Surrogate-model predictions

formula; symmetry; system; functional; remark; result
In0.5Ga0.5As, with In and Ga in alternate (001) planes (the real alloy is mostly random); -; Br at a site normally held by As adjacent to Li occupying one In site; ML-estimated HSE06; -; binding energy (positive if they attract) (Fermi level at mid-gap) 1.58 eV
wurtzite AlN; -; first-neighbour pair formed by Fe occupying one Al site and one Mg atom in place of a host Al atom; surrogate HSE06; shallow levels aren't counted; ε(0/-1) referenced to the valence band edge 1.09 eV
zinc-blende GaP; -; nearest-neighbour pair of a single Ni atom replacing Ga and the Ni_i defect; ML-HSE06; -; pair binding energy (Ni_Ga(-1) + Ni_i(0) → Ni_Ga–Ni_i(-1)) 0.36 eV
SiC; -; Ta substituting Si and migrating via a Si vacancy in the +3 charge state, 4H; ML-estimated r2SCAN; -; hopping barrier for long-range diffusion 5.27 eV
TiO2; P42/mnm; As migration by the vacancy mechanism, rutile, on O's site, paired with a vacancy of O, charge -1; ML-estimated r2SCAN; -; migration enthalpy 2.58 eV
zinc-blende InP; -; nearest-neighbour pair of substitutional S on the P site and the Ga-on-P substitution; estimated HSE06; -; neutral complex dissociation energy 0.93 eV
zinc-blende GaAs; -; F_As-Y_Ga complex; ML-HSE06; shallow levels aren't counted; transition level above valence band (+1/0) 0.63 eV
c-In2O3; -; Sr at a site normally held by In directly beside S occupying one O site; ML-estimated HSE06; -; binding energy of the +3 complex 2.14 eV
B4 ZnO; -; Fe_Zn-H_i complex; ML-estimated HSE06; -; pair binding energy at total charge +2 -0.5 eV
β-Ga2O3; C2/m; V_Ga-Mn_i pair; estimated HSE06; shallow levels aren't counted; transition level for +1/0 relative to the VBM 1.77 eV
C; Fd-3m; one Bi atom in place of a host C atom and Si on the C sublattice on neighbouring sites; surrogate HSE06; -; energy gain upon Bi_C(+1) + Si_C(0) + h⁺ → Bi_C–Si_C(+2) -1.61 eV
SiO2; -; interstitial C atoms, q = -2, α-quartz; ML-estimated r2SCAN; -; migration barrier 1.98 eV